Surrogate-model predictions

formula	theory	remark	result
monoclinic TaTe₂(201̄)/cubic YMg(100) interface	estimated r2SCAN+rVV10	-	work of interfacial separation 1.8 J/m²
tetragonal Ta₅Ge₃(110)/4H-CdBr₂(0001) interface	estimated r2SCAN+rVV10	this method failed a lab check: work of separation	work of interfacial separation 0.7 J/m²
Fm-3m VH2(110) on Pm-3m TbMg(100)	estimated r2SCAN+rVV10	-	work of interfacial separation 2.6 J/m²
L21 Co₂FeAl(100)/tetragonal Mo₂B(001) interface	estimated r2SCAN+rVV10	-	work of interfacial separation 5.5 J/m²
B2 ErMg(110)/MAX-phase Ti₂GaN(0001) interface	estimated r2SCAN+rVV10	-	work of interfacial separation 3.2 J/m²
bcc V(100)/monoclinic NdS₂(100) interface	estimated r2SCAN+rVV10	this method failed a lab check: work of separation	work of interfacial separation 2.5 J/m²
TiSi₂(001) [Fddd]/orthorhombic PbO(100) interface	estimated r2SCAN+rVV10	this method failed a lab check: work of separation	work of interfacial separation 0.6 J/m²
RuO₂(100)/Sr(001) interface	estimated r2SCAN+rVV10	this method has passed no lab check, and failed one on pairs that react	work of separation (WoS) 3.8 J/m²
CsCl-type TbZn(100)/rutile RuO₂(101) interface	estimated r2SCAN+rVV10	-	work of interfacial separation 5.4 J/m²
anti-ThCr2Si2-type Gd₂BiO₂(001)/TaN(101̄1) [P6̄m2] interface	estimated r2SCAN+rVV10	-	work of interfacial separation 3 J/m²
I4/m Ti4O5(100) on Pnnm CaBr2(110)	estimated r2SCAN+rVV10	this method failed a lab check: work of separation	work of interfacial separation 0.7 J/m²
zircon-type TbAsO₄(100)/zircon-type YVO₄(100) interface	estimated r2SCAN+rVV10	-	work of interfacial separation 1.6 J/m²
413 MAX phase AlTi₄N₃(0001)/monoclinic CoGe(001) interface	estimated r2SCAN+rVV10	-	work of interfacial separation 4.6 J/m²
IrSi(011)/CuAu(101) interface	estimated r2SCAN+rVV10	this method has passed no lab check, and failed one on pairs that react	work of separation (WoS) 2.6 J/m²
hexagonal K₃Bi(101̄0)/trigonal SrMg₂Sb₂(0001) interface	estimated r2SCAN+rVV10	-	work of interfacial separation 0.5 J/m²
orthorhombic Y₄C₅(010)/MoSi2-type TaNi₂(112) interface	estimated r2SCAN+rVV10	-	work of interfacial separation 3.6 J/m²